Wherever a method is named below, the value is a machine-learned estimate of what it would give, not a calculation or measurement. Some random noise has been added.

Property: relaxed separation energy per unit area; system: an interface holding 1.2e15 atoms/cm² of Mn between Nb (110) and Ta-terminated TaN (0001) (tungsten carbide structure) (remark: not checked against measurements); estimated r2SCAN meta-GGA value: about 4.9 J m-2.
Here the relaxed adhesion energy (work per area to split the interface, minimized over which surface keeps the impurity) for a film of Ir (001) on Nb2C (01-11) (anti-CdI2 type) with P at 3/4 monolayer coverage at the interface (remark: this method has passed no lab check, and failed one on pairs that react) is given by estimated r²SCAN+rVV10 as 2.7 J m-2.
For the work of separation (relaxed separated slabs minus the joined interface, per unit area, with the impurity on its preferred side) for the Pd (111)/RuO2 (110) (rutile type) boundary decorated with H at a coverage of 1/2 ML (remark: this method has passed no lab check, and failed one on pairs that react), the estimated r²SCAN+rVV10 value is 1.3 J m-2.
If you need the relaxed work of separation for an overlayer of Pd (111) on ZrO2 (210) (polar orthorhombic hafnia structure) with a sheet density of 6.0e14 Cl atoms per cm² at the buried interface (remark: not checked against measurements), estimated r2SCAN meta-GGA gives about 0.2 J m-2.
For the Pt (111)/O-terminated PtCoO2 (0001) (delafossite type) interface after the addition of S impurities at 1.3e15 cm⁻² (remark: not checked against measurements), the estimated r2SCAN meta-GGA relaxed interfacial work of separation is 0.2 J m-2.
Next is the interface between Sn (100) and Si3N4 (0001) (β-silicon nitride structure) containing O at 3.3 atoms per nm² (remark: this method failed its lab check), where estimated r²SCAN+rVV10 puts the interfacial work of separation (both surfaces relaxed, impurity retained by the one that binds it more strongly) at about 0.69 J m-2.
The estimated r2SCAN meta-GGA relaxed film-substrate work of separation for the interface between W (110) and La2SiO5 (-101) (X1 oxyorthosilicate type) containing O at a dose of 7.6e14 cm^-2 (remark: not checked against measurements) is about 0.8 J m-2.
The estimated r²SCAN+rVV10 data give the relaxed work of separation for an overlayer of Ir (111) on ZnGa2O4 (001) (spinel type) with O at a coverage of 1/4 ML at the buried interface (remark: this method failed a lab check: a work of adhesion's change between two substrates) as about 0.7 J m-2.
As for the Ag (111)/MoO2 (-101) (tugarinovite type) junction incorporating H at 12.9 atoms per nm² (remark: this method has passed no lab check, and failed one on pairs that react), the work of separation (relaxed separated slabs minus the joined interface, per unit area, with the impurity on its preferred side) with estimated r²SCAN+rVV10 comes out at about 0.5 J m-2.
Estimated r²SCAN+rVV10 puts the impurity-modified work of separation for the Ir (111)-on-CeO2 (111) (fluorite type) interface carrying O impurities at 4.5e14 cm⁻² (remark: this method failed a lab check: a work of adhesion's change between two substrates) at 1.0 J m-2.
Entry for Sn (100) on Li3PO4 (110) (lithiophosphate type) with 6.1e14 S atoms per square centimetre where the two meet (remark: this method failed a lab check: a work of adhesion's change between two substrates): estimated r²SCAN+rVV10 work of separation (relaxed separated slabs minus the joined interface, per unit area, with the impurity on its preferred side) = 0.2 J m-2.
For reference, the estimated r²SCAN+rVV10 relaxed separation energy per unit area for the TiN (001)/Al-terminated Ti2AlC (0001) (211 MAX type) stack with a sheet density of 9.3e14 C atoms per cm² between the layers (remark: this method has passed no lab check, and failed one on pairs that react) is 0.5 J m-2.
Estimated r2SCAN meta-GGA work of separation for the Cu (111)/RuO2 (100) (rutile type) junction incorporating 6.3e14 N atoms per square centimetre (remark: not checked against measurements): 1.29 J m-2.
For an overlayer of Co (0001) on Ta2O5 (100) (B-type pentoxide type) with 8.7 O atoms per square nanometre at the buried interface (remark: not checked against measurements), the estimated r2SCAN meta-GGA work of separation is about 0.2 J m-2.
The estimated r2SCAN meta-GGA value of the separation energy per unit area (after relaxation, impurity kept on the side that minimizes the energy) for Ag (111) bonded to TiN (110) (rock salt type) with 9.9e14 atoms/cm² of H in between (remark: not checked against measurements) is 0.7 J m-2.
